Crystal	Symmetry	Theory	Result
Sr3LaAlSiO8	Pc	ML-hybrid DFT (HSE06)	predicted electronic band gap E_g with SOC included 6.05 eV
FeCaGe	P4_2/mmc	ML-DFT (r2SCAN)	maximum plasma energy ħω_p 1.09 eV